# Values estimated by a neural network for known or invented materials (not simulated directly)

At the ML-RPBE level, a (10-12)-oriented surface of CdNb7Ti2C3 (space group P63/mmc) shows an E_ads of COOH (RPBE) of -2.38 eV.
At the ML-RPBE level, a (010)-oriented surface of Al3Fe7H2 (space group Cmmm) shows a ΔE_H (RPBE) of -0.08 eV.
At the ML model of the study of adsorption in HSE06 (starting from r2SCAN+rVV10's structures) level, a (120)-oriented surface of AlMg2AgS4 (space group Pmn21) shows an energy of oxygen adsorption with the Heyd–Scuseria–Ernzerhof (HSE06) functional of 1.33 eV.
According to ML-r2SCAN, a (01-15)-oriented surface of In4LaCa2Sr (space group R-3m) has an O adsorption energy (r2SCAN) of -2.13 eV.
At the ML-RPBE level, a (101)-oriented surface of BaNiLi (space group Pmma) shows a ΔE_H (RPBE) of -0.55 eV.
At the ML-RPBE level, a (120)-oriented surface of AlSi2Bi (space group P2221) shows a ΔE_S (RPBE) of -1.02 eV.
According to an ML model of the study of adsorption in HSE06 (starting from r2SCAN's structures), a (010)-oriented surface of polar orthorhombic ZrO2 has an energy of fluorine adsorption with the Heyd–Scuseria–Ernzerhof (HSE06) functional of 0.98 eV.
According to ML-RPBE, the (10-17) surface of Ti4B4CN (space group R-3m) has a ΔE_H (RPBE) of -0.64 eV.